According to ML-r2SCAN with HSE06 band edges, the HfZn2/Si(111) metal-semiconductor junction (remark: this method failed a lab check) has a barrier height ΦBn of 0.37 eV.
At the ML-r2SCAN level, Sc3PtAu2 (space group P4/mmm, no. 123) shows a bulk modulus of 125 GPa.
At the ML-r2SCAN, from the Fermi surface level, YTe2 (space group P4/nmm) shows an average plasma frequency ωp of 4.89 eV.
According to ML-HSE06 with spin–orbit coupling, In0.625Al0.375As0.6875Sb0.3125/CdS, coherently strained to (001)-oriented GaSb (remark: this method failed a lab check) has a CBO (CdS relative to In0.625Al0.375As0.6875Sb0.3125) of -0.25 eV.
According to ML-r2SCAN+rVV10, a NiTe2 contact to BiOBr monolayer has an unrelaxed separation energy per unit area of 0.24 J/m2.
According to ML-r2SCAN, the (110) surface of Sr3Tl5 (space group Cmcm, no. 63) has a work function Φ of 3.12 eV.
At the ML-r2SCAN level, the (21-31) surface of HfBeCdO4 (space group R-3, no. 148) shows a VBM depth below vacuum of 6.30 eV.
According to ML-HSE06, Zn vacancy in ZnGeP2 (space group P-4m2) (remark: further charges may be stable) has a (0/+1) level relative to the valence band maximum of 0.31 eV.
According to ML-r2SCAN, a dilute Au solute in Nb has a ΔH_sol (elemental solute reference) of -0.66 eV.
According to ML-r2SCAN and r2SCAN+rVV10, SbAsSe4 (space group Cm, no. 8) has an ε(0) of 59.2.
At the ML-r2SCAN+rVV10 level, amorphous Ti43Zr32Hf22Si3 oxide (remark: a learned potential made the glass) shows a formation energy per atom (E_form) of -3.51 eV/atom.
At the ML-HSE06 level, the (150) surface of PbYCuSe3 (space group Cmcm) (from the bulk band edges) shows a VBM depth below vacuum of 5.23 eV.